Rough figures, taken from calculations and perturbed at random

| crystal | space group | case | functional | remark | result |
|---|---|---|---|---|---|
| zinc-blende Si0.5Ge0.5 | - | phosphorus–phosphorus complex (P_Ge–P_Si), ordered alloy structure | approximate DFT-HSE06 | P_Ge–P_Si(+2) can rearrange into a lower defect; P_Ge–P_Si can rearrange into a lower defect | (+1/+2) charge transition level below the CBM 0.67 eV |
| cubic indium(III) oxide | - | nitrogen–zinc complex (N_O–Zn_In) | approximate DFT-HSE06 | - | (+2/+3) charge transition level above the VBM 1.33 eV |
| anatase titania | - | niobium–yttrium complex (Nb_Ti–Y_Ti) | approximate DFT-HSE06 | the host may rearrange around Nb_Ti–Y_Ti(+2); the host may rearrange around Y_Ti(+1) | complex binding energy (Nb_Ti^+1 + Y_Ti^+1 ⇌ (Nb_Ti-Y_Ti)^+2, energy cost of separating the pair) 0.15 eV |
| 4H-silicon carbide | - | phosphorus–carbon complex (P_Si–C_i) | approximate DFT-HSE06 | - | (+2/+3) charge transition level above the VBM -0.13 eV |
| sapphire (aluminum oxide) | - | germanium–zirconium complex (Ge_Al–Zr_Al) | approximate DFT-HSE06 | - | (-1/0) charge transition level below the CBM 1.85 eV |
| 2H-molybdenum disulphide | - | chlorine–vacancy complex (Cl_S–V_Mo) | approximate DFT-HSE06 | Cl_S–v_Mo(-3) may not be converged | (-3/-2) charge transition level above the VBM 1.14 eV |
| monoclinic ZrO2 | P21/c | Ge on Zr's site next to Ti on Zr's site | approximate DFT-HSE06 | - | complex binding energy (neutral defects, energy cost of separating the pair) -0.73 eV |
| monoclinic gallium(III) oxide | - | indium–nitrogen complex (In_Ga–N_O) | approximate DFT-HSE06 | In_Ga–N_O(+4) can rearrange into a lower defect; In_Ga–N_O(+4) has rearranged away from the named sites; In_Ga–N_O(+4) may not be converged; the host may rearrange around In_Ga–N_O(+4) | complex binding energy (In_Ga^0 + N_O^+4 ⇌ (In_Ga-N_O)^+4, energy cost of separating the pair) -1.79 eV |
| Si (silicon) | - | zinc–cobalt complex (Zn_Si–Co_i) | approximate DFT-HSE06 | - | (0/+1) charge transition level below the CBM 1.11 eV |
| GaN (gallium(III) nitride) | - | magnesium–vacancy complex (Mg_Ga–V_N) | approximate DFT-HSE06 | - | complex binding energy (neutral defects, energy cost of separating the pair) 3.94 eV |
| ordered Hf0.5Zr0.5O2 | Pc | aluminum–yttrium complex (Al_Zr–Y_Zr), ordered alloy structure | approximate DFT-HSE06 | - | complex binding energy (neutral defects, energy cost of separating the pair) 1.49 eV |
| HfO2 (hafnia) | Pca2_1 | fluorine–silicon complex (F_O–Si_Hf) | approximate DFT-HSE06 | some electrons of F_O–Si_Hf(-3) may be the host's own; some electrons of F_O–Si_Hf(-5) may be the host's own; F_O–Si_Hf(-5) may not be converged; the host may rearrange around F_O–Si_Hf(-5) | (-5/-3) charge transition level above the VBM 5.85 eV |
| Ge (germanium) | - | sulfur–vacancy pair (S_Ge–V_Ge) | approximate DFT-HSE06 | - | (-2/-1) charge transition level above the VBM -0.01 eV |
| Sc2O3 | Ia-3 | Zr migration by the interstitial mechanism, bixbyite, charge +4 | approximate DFT-r2SCAN | - | energy barrier for three-dimensional migration 2.59 eV |
| zinc-blende GaAs | F-43m | As on Ga's site next to Ga on As's site | approximate DFT-HSE06 | - | (-2/0) charge transition level above the VBM 1.05 eV |
| rutile SnO2 | P42/mnm | In on Sn's site next to interstitial H | approximate DFT-HSE06 | - | complex binding energy (In_Sn^0 + H_i^+1 ⇌ (In_Sn-H_i)^+1, energy cost of separating the pair) 0.1 eV |